Approximate values from a learned model for materials that may not exist (not first-principles results).

Crystal, Symmetry, Functional, Compression modulus [GPa]
tetragonal Au6CuRh, "P4/mmm, tetragonal", ML-r²SCAN, 166
Sr2MgAs, Amm2, ML-r²SCAN+rVV10, 31
orthorhombic B3CoMo3, "Cmcm, orthorhombic", ML-r²SCAN, 325
rhombohedral AsBiClSe3, "R3m, rhombohedral", ML-r²SCAN+rVV10, 25
monoclinic NdSi6Y2, "P2/m, monoclinic", ML-r²SCAN, 87
monoclinic BaCa3Te4, "Pm, monoclinic", ML-r²SCAN+rVV10, 36
ThCuO3, R-3c, ML-r²SCAN, 176
tetragonal BiTi5, "I-4m2, tetragonal", ML-PBEsol, 115
tetragonal AsGaPtRh, "I4/mcm, tetragonal", ML-r²SCAN, 164
tetragonal Mn4Sc4Si7, "I4/mmm, tetragonal", ML-r²SCAN, 111
orthorhombic Au2CaCu2P3Sr2, "Cmmm, orthorhombic", ML-r²SCAN, 74
monoclinic BiCaSe3Sr, "P21/m, monoclinic", ML-r²SCAN+rVV10, 44
rhombohedral MoSe10Ta4, "R-3m, rhombohedral", ML-r²SCAN+rVV10, 45
orthorhombic Ca2LaZn2, "Cmcm, orthorhombic", ML-r²SCAN, 31
trigonal CuGaRh2Sr6Zn, "P3m1, trigonal", ML-r²SCAN+rVV10, 22
orthorhombic AlB4GaMg2Si4, "Cmmm, orthorhombic", ML-r²SCAN, 121
monoclinic O16Sr3Te4Tm2, "P2, monoclinic", ML-r²SCAN+rVV10, 97
Y2Mn2O7, Fd-3m, ML-r²SCAN+U, 208
orthorhombic Na2NbO6Ru, "I212121, orthorhombic", ML-r²SCAN, 128
trigonal Ir7Sb, "P3, trigonal", ML-r²SCAN, 300
orthorhombic B12MgO27Pd2U3, "Cccm, orthorhombic", ML-r²SCAN+U, 185
tetragonal RhTa8, "I4/mmm, tetragonal", ML-r²SCAN, 216
triclinic Cu3Ru2, "P-1, triclinic", ML-r²SCAN, 212
orthorhombic CuIn6Ru5, "Immm, orthorhombic", ML-r²SCAN, 165
monoclinic La6N10Th3, "C2/m, monoclinic", ML-r²SCAN, 125
GaPt2AsO8, P1, ML-r²SCAN+U, 208
CsCrInTe2Se2, P2/m, ML-r²SCAN, 25
tetragonal Fe2GeO18Te2Zr4, "P42/mnm, tetragonal", ML-r²SCAN+U, 192
rhombohedral Ba12O17Ta3, "R3m, rhombohedral", ML-r²SCAN, 78
trigonal C3Ga2Hg2Nb6, "P-3m1, trigonal", ML-r²SCAN+rVV10, 165
cubic MgRh2S4, "Fd-3m, cubic", ML-r²SCAN+rVV10, 108
trigonal AlBe2NO2, "P-3m1, trigonal", ML-r²SCAN, 248